All results below come from a machine-learned surrogate that estimates what the named method would give; none is a calculation or measurement. Some random noise has been added.

The predicted pair dissociation energy (energy needed to split the neutral pair into isolated neutral defects) for an interstitial Na atom with a single Sc atom replacing Hf as its nearest neighbour in monoclinic HfO2, using ML-estimated HSE06, is 5.32 eV.
For ZnS (F-43m) containing interstitial O and an extra Cu atom between lattice sites as nearest neighbours (remark: all defects neutral), ML-estimated HSE06 gives the pairwise binding energy as 2.1 eV.
Evaluating the pair binding energy (energy of the isolated neutral defects minus that of the neutral pair) for the Sc_i defect and Au on the W sublattice on neighbouring sites in bulk 2H-WS2 with ML-estimated HSE06 gives 3.66 eV.
The entry for one As atom in place of a host Se atom and Au substituting for W side by side in bulk 2H-WSe2 records the ML-estimated HSE06 neutral binding energy (referenced to the two isolated neutral defects, positive if pairing is favoured) as about 0.9 eV.
Density functional theory with ML-estimated HSE06 puts the binding energy (separated minus paired, all defects neutral) for ZnS with the W interstitial sitting right next to Mg at a site normally held by Zn at 0.89 eV.
Within the ML-estimated HSE06 approximation, the defect-defect binding energy for the nearest-neighbour configuration of a single Cd atom replacing Zr and Cl occupying one O site in monoclinic ZrO2 (remark: all defects neutral) takes the value about 5.3 eV.
Property: binding energy (separated minus paired, all defects neutral); system: the 1NN complex of Li at a site normally held by Zn with the O interstitial in ZnS; ML-estimated HSE06 value: 1.0 eV.
The binding energy that ML-estimated HSE06 assigns to a defect pair in cubic BN with one Al atom in an interstitial position next to interstitial Zn (remark: all defects neutral) is about 0.8 eV.
The predicted defect binding energy (pair and separate parts all uncharged, positive means bound) for an extra Li atom between lattice sites next to W at an interstitial site in zircon, ZrSiO4, using ML-estimated HSE06, is 0.5 eV.
At the ML-estimated HSE06 level, the neutral complex binding energy for a single In atom replacing Te with Nb occupying one Te site as its nearest neighbour in monolayer MoTe2 is about 0.9 eV.
The complex binding energy (sum of the two neutral formation energies minus that of the neutral pair) obtained with ML-estimated HSE06 for C at a site normally held by P next to substitutional Co on the In site in zinc-blende InP is -0.2 eV.
The pair binding energy (energy of the isolated neutral defects minus that of the neutral pair) obtained with ML-estimated HSE06 for F on the Se sublattice and one F atom in place of a host Se atom on neighbouring sites in monolayer MoSe2 is 1.08 eV.
